Formula, Method, Remark, Work of separation [J/m²]
rhombohedral RbDyS2 (11-20) on cubic BP (111)B, ML-r2SCAN+rVV10, this method failed a lab check, 1.0
Im-3m V(110) on Fm-3m NbN(100), ML-r2SCAN+rVV10, this method failed a lab check, 4.1
monoclinic YTaO4 (001) on orthorhombic Sr2Sn (001), ML-r2SCAN+rVV10, this method failed a lab check, 0.9
tetragonal Pt2Si (100) on tetragonal CuInSe2 (110), ML-r2SCAN+rVV10, this method failed a lab check, 1.3
Pnnm RuSb2(010) on I4/mmm OsAl2(101), ML-r2SCAN+rVV10, this method failed a lab check, 2.2
"tetragonal Ta2B (101) on cubic Si (110), lattice match 3", ML-r2SCAN+rVV10, this method failed a lab check, 3.7
cubic LiCl (100) on cubic YNiBi (110), ML-r2SCAN+rVV10, this method failed a lab check, 0.4
Immm K2PtS2(011) on F-43m InAs(100), ML-r2SCAN+rVV10, this method failed a lab check, 0.5
body-centered cubic Na (110) on orthorhombic LaGaO3 (110), ML-r2SCAN+rVV10, this method failed a lab check, 1.1
fcc Cu (111) on trigonal AgScSe2 (10-12), ML-r2SCAN+rVV10, this method failed a lab check, 1.5
tetragonal Mo2B (001) on tetragonal AgAlSe2 (101), ML-r2SCAN+rVV10, this method failed a lab check, 2.3
hexagonal TiB2 (0001) on HfO2 (001) (Pbca), ML-r2SCAN+rVV10, this method failed a lab check, 3.2
cubic CuI (100) on orthorhombic Cu2GeTe3 (010), ML-r2SCAN+rVV10, this method failed a lab check, 0.6
3C-Ag (100) on orthorhombic GeS (100), ML-r2SCAN+rVV10, this method failed a lab check, 0.8
cubic Li2S (111) on cubic Rb2PtCl6 (111), ML-r2SCAN+rVV10, this method failed a lab check, 0.3
tetragonal Ti2N (111) on rhombohedral Al4C3 (0001), ML-r2SCAN+rVV10, this method failed a lab check, 2.1